Estimated by a model fitted to DFT

surrogate HSE06 hybrid DFT gives a defect pair of interstitial iron and aluminum-site copper in θ-aluminium oxide a binding energy (positive if they attract) (between neutral defects) of 4.88 eV.
ML-predicted HSE06 hybrid DFT predicts that a defect pair of interstitial hydrogen and interstitial iron in wurtzite gallium(III) nitride (#186) has a binding energy (positive if they attract) (Fe_i(+1) + H_i(+1) → Fe_i–H_i(+2)) of -0.12 eV.